At the ML-r2SCAN meta-GGA level, Ba3 Cu4 Ni4 in Immm, orthorhombic shows a lowest plasmon of 8 eV.
At the ML-r2SCAN meta-GGA level, Ag1 Si6 Y1 in P4/mmm, tetragonal shows a lowest plasmon of 16 eV.
At the ML-r2SCAN meta-GGA level, Be2 Cu2 Ga6 La6 Sn9 in Immm, orthorhombic shows a lowest plasmon of 13 eV.
According to ML-r2SCAN meta-GGA, As4 Au1 Ca2 Pt3 in P-4m2, tetragonal has a lowest plasmon of 15 eV.
According to ML-r2SCAN+rVV10, Ag1 S1 Sb4 Ti2 in I-42m, tetragonal has a lowest plasmon of 17 eV.
According to ML-r2SCAN meta-GGA, In1 Rh2 Zr1 in Fm-3m, cubic has a lowest plasmon of 13 eV.
According to ML-r2SCAN meta-GGA, Ag2 Au8 Sn1 in P-3m1, trigonal has a lowest plasmon of 14 eV.
According to ML-r2SCAN meta-GGA, Ag1 Co2 Pd1 Pt1 Sc1 in Aea2, orthorhombic has a lowest plasmon of 11 eV.
According to ML-r2SCAN meta-GGA, In11 Pt1 Sc1 in C2/m, monoclinic has a lowest plasmon of 12 eV.
According to ML-r2SCAN meta-GGA, Ag1 La2 Zn1 in Fm-3m, cubic has a lowest plasmon of 11 eV.
At the ML-r2SCAN meta-GGA level, CaB2C14 in Cmmm shows a lowest plasmon of 3 eV.
According to ML-r2SCAN meta-GGA, Ag2 Ca1 In2 in I4/mmm, tetragonal has a lowest plasmon of 10 eV.